In2O3(110) covered by Sb2Se3(100) | ML-r2SCAN+rVV10 with HSE06 band edges | band offset VBM(Sb2Se3) − VBM(In2O3) 2.02 eV
La2Se4Sr (I-42d, no. 122) | ML-r2SCAN+rVV10 | E_form -2.37 eV per atom